Surrogate-model predictions

{"compound": "β-Ga2O3", "system": "Sr on the Ga sublattice adjacent to a single Hf atom replacing Ga", "method": "surrogate HSE06", "fixed-charge binding energy for Hf_Ga(+1) + Sr_Ga(0) → Hf_Ga–Sr_Ga(+1) [eV]": 0.23}
{"compound": "monoclinic HfO2", "space_group": "P21/c", "system": "I_O-N_i complex", "method": "ML-HSE06", "remark": "shallow levels aren't counted", "ε(+2/0) − E_V [eV]": 2.38}
{"compound": "monoclinic ZrO2", "system": "Mg on Zr's site next to S on O's site", "method": "ML-estimated HSE06", "remark": "shallow levels aren't counted", "ε(0/-2) − E_V [eV]": 2.53}
{"compound": "cubic BAs", "space_group": "F-43m", "system": "P_B-Si_As pair", "method": "ML-predicted HSE06", "remark": "shallow levels aren't counted", "transition level below conduction band (0/-1) [eV]": 0.01}
{"compound": "Hf0.5Zr0.5O2 in hafnia's polar orthorhombic form, with Hf and Zr in alternate (001) planes", "system": "1NN complex of the Mn_Hf substitutional defect with one Ga atom in place of a host Hf atom", "method": "estimated HSE06", "binding energy for all-neutral constituents [eV]": 0.55}
{"compound": "α-quartz GeO2", "space_group": "P3121", "system": "extra C atom between lattice sites adjacent to one F atom in place of a host O atom", "method": "surrogate HSE06", "remark": "shallow levels aren't counted", "+3/+1 level relative to the VBM [eV]": 1.83}
{"compound": "α-Al2O3", "space_group": "R-3c", "system": "complex of indium substituting for aluminum and strontium replacing an aluminum atom", "method": "ML-predicted HSE06", "remark": "shallow levels aren't counted", "position of the +2/+1 level above the VBM [eV]": 0.26}
{"compound": "In2O3", "space_group": "Ia-3", "system": "migration of interstitial Ge, bixbyite, charge +4", "method": "ML-HSE06", "migration barrier [eV]": 1.48}